formula & space group & functional & heat of formation [eV/atom] \\
\hline
Ca2PbSnTe4 (calcium lead tin telluride) & No. 123 & ML-r2SCAN+rVV10 & -1.13 \\
BaNi2P4 (barium nickel phosphide) & No. 180 & ML-DFT (r2SCAN) & -0.69 \\